| Formula | Space group | System | Method | Remark | Result |
|---|---|---|---|---|---|
| a-Ta0.8Tb0.2O2.3/1L WS2 stack | - | - | ML-r2SCAN with hybrid band edges | a learned potential made the glass; this method failed a lab check; 4f levels left out | conduction band offset (Ta0.8Tb0.2O2.3 relative to WS2) 1.0 eV |
| YF3(101) grown on Sr2PdO3(001) | - | - | ML-r2SCAN+rVV10 with HSE06 band edges | - | valence band lineup (YF3 measured from Sr2PdO3) -5.6 eV |
| hexagonal Ce5GeSb3 | P6_3/mcm, No. 193 | Ge_i diffusion, path: the easiest | ML-r2SCAN on a learned potential's paths | - | activation barrier for hopping 0.6 eV |
| cubic SnHfOs2 | Fm-3m, No. 225 | - | ML-r²SCAN | - | shear elastic modulus 128 GPa |
| Zn(0001)/CaF2(111) (fluorite structure) | - | - | ML-r2SCAN+rVV10 | this method failed a lab check | W_sep 0.3 J/m^2 |
| YB12 in contact with Si(111) | - | - | ML-r²SCAN | - | interfacial energy γ 1.4 J/m^2 |
| tetragonal Be3AlCu5Ti | P4mm, No. 99 | - | ML-r²SCAN | - | shear elastic modulus 76 GPa |
| orthorhombic BaSr3Te4 | Cmmm, No. 65 | temp. 300 K | ML-r2SCAN+rVV10 | - | isotopically pure lattice thermal conductivity 7 W/m·K |
| orthorhombic SiNi5Pt6 | Cmmm, No. 65 | - | ML-r²SCAN | - | plasma frequency 5.0 eV |
| In24Sb8Se21S3 | P63mc | - | ML-r2SCAN+rVV10 | - | bulk modulus 29 GPa |
| amorphous Ta73N23Ti4 oxide | - | - | ML-r2SCAN with HSE06's shift | a learned potential made the glass; this method failed a lab check | predicted optical band gap (Tauc) 4.2 eV |
| AlSb0.375As0.625–Al0.25In0.75P heterointerface, pseudomorphic on InP(001) | - | - | ML-HSE06 + spin-orbit coupling | this method failed a lab check | conduction band lineup (In0.75Al0.25P measured from AlAs0.625Sb0.375) -0.2 eV |
| Si0.65Al0.3Ca0.05O0.808N0.661 glass | - | - | ML-r2SCAN+rVV10 | a learned potential made the glass | formation energy relative to the pure elements -2.1 eV per atom |
| tetragonal Na6GeO8S | I4_1/amd, No. 141 | neutral vacant Ge site (VGe), germanium-rich environment | ML-r²SCAN | - | energy of formation 9.5 eV |
| orthorhombic Zr2Ni3O5S2 | Cmc2_1, No. 36 | - | ML-HSE06 | - | predicted bandgap 2.6 eV |
| monoclinic In2MnCoO6 | Cc, No. 9 | - | ML-r2SCAN+U and PBEsol+U | - | static dielectric constant 19 |
| crystalline TaTi on amorphous HfO2 with 2 O/nm² between them | - | - | ML-r²SCAN | a learned potential made the glass; this method failed a lab check | EWF 3.7 eV |
| SbMoO4 | C2/c | - | ML-PBEsol+U | - | static dielectric constant 30 |
| tetragonal Cr2NbB2 | I4/mmm, No. 139 | - | ML-r²SCAN | - | predicted bandgap 0.0 eV |
| cubic CoBaCsF6 | F-43m, No. 216 | - | ML-r2SCAN+U | - | formation energy per atom -3.1 eV per atom |
| Al0.39Si0.32Y0.29O1.207N0.302 glass | - | - | an ML model of a learned potential | - | specific mass 3.6 g/cm3 |
| SnO(001) grown on LiI(110), lattice match 2 | - | - | ML-r2SCAN+rVV10 with HSE06 band edges | - | valence band lineup (SnO measured from LiI) 1.9 eV |
| orthorhombic AuIrCa3 | Cmcm, No. 63 | - | ML-r²SCAN | - | plasma frequency 3.0 eV |
| Sr3Al3Ge2SbO14 | P321 | Mn on Sb's site | ML-r2SCAN with HSE06 band edges | further charges may be stable | (1−/0) level relative to the valence band maximum 1.5 eV |
| PdTe2(0001) contact on Ca3Ti2O7(100) | - | - | ML-r2SCAN+rVV10 with HSE06 band edges | this method failed a lab check | n-type SBH 2.6 eV |
| InMoO4 | P2/c | - | ML-r²SCAN | - | shear elastic modulus 66 GPa |
| SrNi4As2 | Pm | (001) surface | ML-r²SCAN | - | r²SCAN ΔE_ads(F) -2.4 eV |
| RuO2(100) contact on SrMnO3(110) | - | - | ML-r2SCAN+rVV10 with HSE06 band edges | this method failed a lab check | n-type SBH 0.3 eV |
| orthorhombic cadmium diarsenide | Pnnm, No. 58 | Ge dopant on an As site (GeAs), at the defect's most favorable μ limit | ML-r2SCAN with HSE06 band edges | further charges may be stable | formation energy with the Fermi level at midgap 0.7 eV |
| In3MgRh2 | P4/mmm | - | ML-r²SCAN | - | plasma frequency 4.9 eV |
| cubic tin | Fd-3m, No. 227 | Pb in dilute solid solution | ML-r²SCAN | - | E_sol relative to the pure solute element 0.4 eV |
| monoclinic PuYF7 | P2_1/c, No. 14 | - | ML-r²SCAN | - | formation energy per atom -3.9 eV per atom |